# Approximate values from a learned model for real and hypothetical materials

Calculations on Pt₂Y₈Ba₃SeS₃ (R3̄m) with ML-r²SCAN+rVV10 yield an intraband plasma frequency of 1.94 eV. With ML-HSE06, we obtain for C₁₆H₁₀Br₂O₃ (P1̄) an ε_inf of 3.11. With ML-r²SCAN+rVV10 with HSE06 band edges, we obtain for the interface between osmium (0001) and K2NiF4-type strontium orthotitanate (001) a Schottky barrier height for electrons of 1.01 eV. Calculations on the Ti₃Sb/aluminum nitride (0001̄) metal-semiconductor junction with ML-r²SCAN with HSE06 band edges (remark: this method failed a lab check) yield a Schottky barrier height for electrons of 1.23 eV.